Rough figures, taken from calculations and perturbed at random

ZrSiO4 (I41/amd), P in place of one Si atom next to an extra, interstitial H atom by approximate HSE06 -> charge-neutral pair binding energy 2.72 eV
beta-Si3N4 (P63/m), complex of a Ge_Si substitution and a Ti atom occupying a Si site by approximate HSE06 -> neutral complex dissociation energy 0.1 eV
zinc-blende GaP, S substituting for P next to S substituting for P by approximate HSE06 (remark: the host may rearrange around S_P–S_P(0)) -> neutral binding energy 0.81 eV
β-Ga2O3, N substituting for O paired with substitutional Zn on the Ga sublattice by approximate HSE06 -> energy released by the reaction N_O(-1) + Zn_Ga(-1) → N_O–Zn_Ga(-2) -0.77 eV
wurtzite GaN, vacancy on the N sublattice directly beside Be substituting for Ga by approximate HSE06 -> binding energy evaluated at the valence band's top 1.98 eV
4H-SiC, single N atom replacing C and one F atom in an interstitial position side by side by approximate HSE06 -> binding energy with the Fermi level at the conduction band's bottom 1.03 eV
anatase TiO2, Y at a site normally held by Ti next to Mg occupying one Ti site by approximate HSE06 -> defect-pair binding energy for Mg_Ti(-2) + Y_Ti(-1) → Mg_Ti–Y_Ti(-3) 0.1 eV
bulk 2H-WS2, first-neighbour pair formed by substitutional O on the S site and a vacancy on the S sublattice by approximate HSE06 -> E_B (neutral) -0.33 eV
α-Al2O3, nearest-neighbour configuration of N occupying one O site and the H_i defect by approximate HSE06 -> binding energy of the pair in charge state +2 -0.18 eV
monoclinic ZrO2 (P21/c), nearest-neighbor pair of Ge on the Zr site and a F_O substitution by approximate HSE06 -> binding energy (Fermi level at mid-gap) 0.26 eV
sinoite (Si2N2O), N on O's site next to O on N's site by approximate HSE06 -> reaction energy gain for N_O(0) + O_N(+1) → N_O–O_N(+1) 0.21 eV
bulk 2H-MoS2, V_Mo defect as a nearest neighbour of a single Mo vacancy by approximate HSE06 (remark: v_Mo–v_Mo can rearrange into a lower defect) -> binding energy for all-neutral constituents 2.7 eV